{"formula": "Be₂GeSiAs₄", "sg": "I4̄", "case": "Ag-for-Si substitution (Ag_Si), in the growth limit that most favours this defect", "xc": "ML-r2SCAN+rVV10 with HSE06 band edges", "remark": "further charges may be stable", "formation energy with the Fermi level at midgap [eV]": 1.78}
{"formula": "TlSbSeS", "sg": "P-1", "case": "W on Sb's site, in the growth that favours it most", "xc": "ML-r2SCAN+rVV10 with HSE06 band edges", "remark": "further charges may be stable", "formation energy with the Fermi level at midgap [eV]": 2.82}
{"formula": "Cr2SnSe5", "sg": "Pca21", "case": "Sn on Se's site, in the growth that favours it most", "xc": "ML-r2SCAN+rVV10 with HSE06 band edges", "remark": "further charges may be stable", "formation energy with the Fermi level at midgap [eV]": 1.99}
{"formula": "Tl3Y2AcSe6", "sg": "C2/m", "case": "F on Se's site, in the growth that favours it most", "xc": "ML-r2SCAN+rVV10 with HSE06 band edges", "remark": "further charges may be stable", "formation energy with the Fermi level at midgap [eV]": 1.63}
{"formula": "alpha-Bi₂Mo₃O₁₂", "case": "Sn-for-Bi substitution (Sn_Bi), in the growth limit that most favours this defect", "xc": "ML-r2SCAN with HSE06 band edges", "remark": "further charges may be stable", "formation energy with the Fermi level at midgap [eV]": 1.23}
{"formula": "Ba₂Ti₄O₉F₂", "sg": "C2/m", "case": "Al-for-Ti substitution (Al_Ti), in the growth limit that most favours this defect", "xc": "ML-r2SCAN with HSE06 band edges", "remark": "further charges may be stable", "formation energy with the Fermi level at midgap [eV]": 0.75}
{"formula": "Sr2Zn2As3", "sg": "C2/m", "case": "Be on As's site, in the growth that favours it most", "xc": "ML-r2SCAN with HSE06 band edges", "remark": "further charges may be stable", "formation energy with the Fermi level at midgap [eV]": 2.47}
{"formula": "Ti₂ON₂", "sg": "P1", "case": "C-for-N substitution (C_N)", "xc": "an ML model of the study of a defect (r2SCAN, against HSE06's band edges)", "remark": "further charges may be stable", "energy of formation of the defect with the Fermi energy at the gap centre, in the growth limit that favours it [eV]": 2.29}
{"formula": "rock salt AlN", "case": "Zn-for-Al substitution (Zn_Al)", "xc": "an ML model of the study of a defect (r2SCAN, against HSE06's band edges, with one trapped carrier's self-interaction removed)", "remark": "further charges may be stable", "energy of formation of the defect with the Fermi energy at the gap centre, in the growth limit that favours it [eV]": 0.48}
{"formula": "Bi₇Sb₃O₁₈", "sg": "P1", "case": "Zn in an interstitial position (Znᵢ)", "xc": "an ML model of the study of a defect (r2SCAN, against HSE06's band edges)", "remark": "further charges may be stable", "energy of formation of the defect with the Fermi energy at the gap centre, in the growth limit that favours it [eV]": 1.38}
{"formula": "MgAlON", "sg": "Pca2₁", "case": "Bi in an interstitial position (Biᵢ)", "xc": "an ML model of the study of a defect (r2SCAN, against HSE06's band edges)", "remark": "further charges may be stable", "energy of formation of the defect with the Fermi energy at the gap centre, in the growth limit that favours it [eV]": 7.28}
{"formula": "CaF₂", "sg": "Fm3̄m", "case": "Ag in an interstitial position (Agᵢ)", "xc": "an ML model of the study of a defect (r2SCAN, against HSE06's band edges)", "remark": "further charges may be stable", "energy of formation of the defect with the Fermi energy at the gap centre, in the growth limit that favours it [eV]": 3.66}
{"formula": "Be2TeS", "sg": "I-42d", "case": "Li on Be's site, in the growth that favours it most", "xc": "ML-r2SCAN with HSE06 band edges", "remark": "further charges may be stable", "formation energy with the Fermi level at midgap [eV]": 0.45}
{"formula": "ordered Mg₀.₂₅Cd₀.₇₅Te", "sg": "Amm2", "case": "Te vacancy (V_Te), in the growth limit that most favours this defect", "xc": "ML-r2SCAN+rVV10 with HSE06 band edges", "remark": "further charges may be stable", "formation energy with the Fermi level at midgap [eV]": 1.88}
{"formula": "Ba₂LaTaO₆", "sg": "P2₁/c", "case": "Zr-for-Ta substitution (Zr_Ta), in the growth limit that most favours this defect", "xc": "ML-r2SCAN with HSE06 band edges", "remark": "further charges may be stable", "formation energy with the Fermi level at midgap [eV]": -0.37}
{"formula": "W₂SiSe₄S₂", "sg": "P3̄m1", "case": "antisite Si on the S sublattice (Si_S), in the growth limit that most favours this defect", "xc": "ML-r2SCAN+rVV10 with HSE06 band edges", "remark": "further charges may be stable", "formation energy with the Fermi level at midgap [eV]": 2.47}
{"formula": "Pd₃P₂S₈", "sg": "P3̄m1", "case": "Ba-for-S substitution (Ba_S), in the growth limit that most favours this defect", "xc": "ML-r2SCAN+rVV10 with HSE06 band edges", "remark": "further charges may be stable", "formation energy with the Fermi level at midgap [eV]": 3.04}
{"formula": "SrHfO3", "sg": "I4/mcm", "case": "interstitial Li", "xc": "an ML model of the study of a defect (r2SCAN, against HSE06's band edges)", "remark": "further charges may be stable", "energy of formation of the defect with the Fermi energy at the gap centre, in the growth limit that favours it [eV]": -0.10}
{"formula": "YOF", "sg": "R3̄m", "case": "Ba in an interstitial position (Baᵢ)", "xc": "an ML model of the study of a defect (r2SCAN, against HSE06's band edges)", "remark": "further charges may be stable", "energy of formation of the defect with the Fermi energy at the gap centre, in the growth limit that favours it [eV]": 3.70}
{"formula": "Ca₃C₃Se", "sg": "P3m1", "case": "vanadium-for-C substitution, in the growth limit that most favours this defect", "xc": "ML-r2SCAN with HSE06 band edges", "remark": "further charges may be stable", "formation energy with the Fermi level at midgap [eV]": 2.82}
{"formula": "SrSc₂O₄", "sg": "Pnma", "case": "Mn-for-Sc substitution (Mn_Sc), in the growth limit that most favours this defect", "xc": "ML-r2SCAN with HSE06 band edges", "remark": "further charges may be stable", "formation energy with the Fermi level at midgap [eV]": 0.48}
{"formula": "YSc₃O₆", "sg": "P2₁/m", "case": "H in an interstitial position (Hᵢ)", "xc": "an ML model of the study of a defect (r2SCAN, against HSE06's band edges)", "remark": "further charges may be stable", "energy of formation of the defect with the Fermi energy at the gap centre, in the growth limit that favours it [eV]": 0.54}
{"formula": "CsMgTaO₄", "sg": "I4̄", "case": "Al-for-Mg substitution (Al_Mg)", "xc": "an ML model of the study of a defect (r2SCAN, against HSE06's band edges, with one trapped carrier's self-interaction removed)", "remark": "further charges may be stable", "energy of formation of the defect with the Fermi energy at the gap centre, in the growth limit that favours it [eV]": -1.24}
{"formula": "ZrO₂", "sg": "Pnma", "case": "native Zr interstitial (Zrᵢ), in the growth limit that most favours this defect", "xc": "ML-r2SCAN with HSE06 band edges", "remark": "further charges may be stable", "formation energy with the Fermi level at midgap [eV]": 1.73}
{"formula": "Zn₂SnO₄", "sg": "Imma", "case": "Li-for-Zn substitution (Li_Zn), in the growth limit that most favours this defect", "xc": "ML-r2SCAN with HSE06 band edges", "remark": "further charges may be stable", "formation energy with the Fermi level at midgap [eV]": 0.95}
{"formula": "half-Heusler TiPdSb", "case": "Sb vacancy (V_Sb), in the growth limit that most favours this defect", "xc": "ML-r2SCAN with HSE06 band edges", "remark": "further charges may be stable", "formation energy with the Fermi level at midgap [eV]": 2.74}
{"formula": "Cu₂InAlTeS₃", "sg": "P1", "case": "Te vacancy (V_Te), in the growth limit that most favours this defect", "xc": "ML-r2SCAN with HSE06 band edges", "remark": "further charges may be stable", "formation energy with the Fermi level at midgap [eV]": 1.44}
{"formula": "Li2BeCl4", "sg": "Pnma", "case": "interstitial H", "xc": "an ML model of the study of a defect (r2SCAN, against HSE06's band edges)", "remark": "further charges may be stable", "energy of formation of the defect with the Fermi energy at the gap centre, in the growth limit that favours it [eV]": 2.49}
{"formula": "AgCuGa₂O₄", "sg": "P6̄m2", "case": "As-for-O substitution (As_O), in the growth limit that most favours this defect", "xc": "ML-r2SCAN with HSE06 band edges", "remark": "further charges may be stable", "formation energy with the Fermi level at midgap [eV]": 5.63}
{"formula": "Pb3HfTi2O9", "sg": "Cm", "case": "O vacancy, in the growth that favours it most", "xc": "ML-r2SCAN with HSE06 band edges", "remark": "further charges may be stable", "formation energy with the Fermi level at midgap [eV]": 0.75}
{"formula": "Li₂ZnSiTe₃S", "sg": "Cm", "case": "S vacancy (V_S), in the growth limit that most favours this defect", "xc": "ML-r2SCAN with HSE06 band edges", "remark": "further charges may be stable", "formation energy with the Fermi level at midgap [eV]": 1.61}
{"formula": "Al₂GeO₅", "sg": "Pnnm", "case": "vanadium-for-Al substitution, in the growth limit that most favours this defect", "xc": "ML-r2SCAN with HSE06 band edges", "remark": "further charges may be stable", "formation energy with the Fermi level at midgap [eV]": 0.28}